Compound & Symmetry & System & Method & Remark & Acceptor level (0/-1) above E$_v$ [eV] \\
\hline
Hf2Se3S3 & Pm & Nb on Hf's site & ML-r²SCAN+rVV10 with HSE06 band edges & further charges may be stable & 1.12 \\
Zn2Sn2As3P & C2 & B on P's site & ML-r²SCAN+rVV10 with HSE06 band edges & further charges may be stable & 0.12 \\